# Learned estimates of DFT results for possibly hypothetical materials

crystal, space group, case, functional, remark, result
Ba9Ca3Sb2P6, P-1, at 300 K, ML-r2SCAN+rVV10, -, lattice contribution to thermal conductivity in the isotopically pure limit 0.8 W/m·K
Mg(NH2)F, Pmm2, -, ML-r2SCAN and HSE06, -, static dielectric constant 5.4
InCuMg3, C2/m, -, ML-r2SCAN meta-GGA, -, estimated VBM–CBM gap 0.0 eV
Mn3O4H2, I2_13, -, ML-HSE06 hybrid DFT, -, estimated VBM–CBM gap 3.0 eV
TaN on InGaP2(001), -, -, ML-r2SCAN meta-GGA, -, interface energy E_int -0.4 J/m^2
monolayer ZrNCl on IrTe2, -, -, ML-r2SCAN+rVV10, -, ideal work of separation (unrelaxed) 0.2 J/m^2
CdHg2MgS4, I-42m, -, ML-r2SCAN+rVV10, -, static dielectric constant 13
IrMgSr2O6, I4/m, -, ML-HSE06 hybrid DFT, -, high-frequency dielectric constant 5.2
Ti(0001)/CaO(001) interface, -, -, ML-r2SCAN+rVV10 with HSE06 band edges, -, n-SBH 1.0 eV
PrYO3/3C-SiC interface, -, -, ML-r2SCAN with hybrid band edges, a learned potential made the glass; this method failed a lab check; 4f levels left out, Ec(PrYO3) - Ec(3C-SiC) 2.7 eV
Ga2Si2O7/monolayer MoS2 interface, -, -, ML-r2SCAN with hybrid band edges, a learned potential made the glass; this method failed a lab check, Ec(Ga2Si2O7) - Ec(MoS2) 1.3 eV
monolayer MoSSe (S side down)/graphite, -, -, ML-r2SCAN+rVV10 with HSE06 band edges, this method failed a lab check, n-SBH 0.2 eV